Wherever a method is named below, the value is a machine-learned estimate of what it would give, not a calculation or measurement. Some random noise has been added.

Using ML-r2SCAN+rVV10, we find that the relaxed work of separation (cost per unit area of detaching the film, with the impurity on the more favourable face) for Ir(001) deposited over 1.4 N atoms per square nanometre on Ga2O3(100) (β-gallia structure) (remark: this method failed a lab check: a work of adhesion's change between two substrates) is about 0.9 J/m^2.
Result for the tungsten–fluorine complex (W_Ge–F_Ge) in germanium (Ge), ML-HSE06 level, binding energy (positive if they attract) (between neutral defects): 2.2 eV.
Our ML-HSE06 estimate of the pairing energy (isolated neutral defects minus neutral pair, positive if bound) for the Mo vacancy with a single Sr atom replacing Mo as its nearest neighbour in ML MoSe2 is 1.11 eV.
The relaxed separation work obtained with ML-r2SCAN+rVV10 for the W(110)/Si-terminated CoSi(111) (FeSi type) interface after the addition of N impurities at 9.0e14 cm⁻² (remark: this method has passed no lab check, and failed one on pairs that react) is 2.5 J/m^2.
In the ML-HSE06 description of the cobalt–vacancy complex (Co(i)–v(O)) in cubic scandium sesquioxide (Ia-3, #206), the binding energy for neutral pair from neutral constituents (positive if bound) is 2.8 eV.
At the ML-HSE06 level, the binding energy (positive if they attract) (between neutral defects) for W on Ge's site next to interstitial Pd in zinc-blende SiGe (F-43m, an ordered alloy) is 1.5 eV.
Within the ML-r2SCAN approximation, the dopant segregation energy for an extra N atom between lattice sites at the boundary between Si(111) and a film of Ti3Rh5 (remark: an idealized interface) takes the value -1.23 eV.
